Estimates, from a fitted model

# ML-estimated enthalpy of formation from the elements [eV/atom]; ML-estimated volume per atom [Å³]
U1.53Ti1.47O6: -3.54, 12.5
thorium dinitride: -1.49, 13.7
ThAl2Si2S9: -1.30, 23
USiCl4: -1.76, 27
NpAl: -0.32, 22
BaNpCu2F11: -2.94, 13.9
NpIn4: -0.27, 25
Rb3ThBr4Cl3: -2.21, 35
BaUBi4Te4Se6: -0.71, 31
K4UO5: -2.53, 18.0
Cs2US4 (Pccn): -1.60, 33
Th5Mo3: -0.07, 26
Np3NbPd17: -0.41, 16.4
PaTlCoF8: -3.04, 15.4
SnU2: -0.20, 25
neptunium pentachloride: -1.77, 28